ML estimates for materials that may not exist (not first-principles results):

Rb2SrMgCl6 (P2_1/c); ML-r2SCAN + SOC; r²SCAN bandgap including SOC: 6.02 eV
K2BaSrF6 (P21/c); ML-r2SCAN + SOC; r²SCAN bandgap including SOC: 7.01 eV
C7H9Cl3GaN (P-1); ML-r2SCAN + SOC; r²SCAN bandgap including SOC: 4.00 eV
NaYTiO4 (P4/nmm); ML-r2SCAN + SOC; r²SCAN bandgap including SOC: 3.11 eV
Li2TlBi3Se6 (C2/m); ML-r2SCAN + SOC; r²SCAN bandgap including SOC: 0.23 eV
SrInCuTe3 (P2_1/m); ML-r2SCAN + SOC; r²SCAN bandgap including SOC: 0.23 eV
Ga2GeTe (I-42d); ML-r2SCAN + SOC; r²SCAN bandgap including SOC: 0.65 eV
Sm2ScAlGa2N6 (P-1); ML-r2SCAN + SOC (remark: 4f levels left out); r²SCAN bandgap including SOC: 2.32 eV